Machine-learning estimates, not calculations

- Tb(10-10) [P6_3/mmc] on a Zr3O(10-11) [R-3c] substrate: ML-predicted r2SCAN+rVV10 work of separation 3.06 J/m²
- Mo2B(211) [I4/mcm] on an Ir(111) [Fm-3m] substrate: ML-predicted r2SCAN+rVV10 work of separation 5.71 J/m²
- Pa-3 PdAs2(100) on Cmc21 MoP2(010): ML-predicted r2SCAN+rVV10 work of separation 1.42 J/m²
- film of TiAl(101) on O-terminated PdCoO2(0001): ML-predicted r2SCAN+rVV10 (remark: this method has passed no lab check, and failed one on pairs that react) work of separation 4.96 J/m²